Estimates, from a fitted model

Each compound, then its ML-estimated Debye temperature [K]
CeNi0.96Ge3Pd0.04 = 290
vanadium platinum boride (VPtB) = 437
CrPPt = 297
aluminum lanthanum platinum silicide (Al4LaPtSi2) = 400
yttrium oxide (Y0.3O0.7) = 494
lanthanum silver silicide (La3Ag4Si13) [#223] = 375
Zr5Ge4Rh2 = 382
BaSi2Pd2 = 262
MgP2Rh2 = 365
Mn0.04Si3Ni1.96 = 513
hafnium cobalt phosphide (HfCo4P2) = 431
YSb0.25As0.75Pt = 270
titanium copper antimonide (Ti5CuSb3) = 364
cerium silver phosphide (CeAgP2) = 295
IBr5 = 112
LiPGe = 390
chromium nitride (CrN2) [#58] = 1012
praseodymium rhodium boride (PrRh4B) = 327
sodium cobalt platinum hydride (Na2Co0.8Pt0.2H6) = 363
Ta6RhPt0.97Ir0.03 intermetallic = 294
Sr2Na2Co(SeO)2 = 244
gadolinium nickel phosphide (GdNi2P2) = 374
SrCu2As1.83Sb0.17 = 242
Sr2CuTe0.55W0.45O6 = 396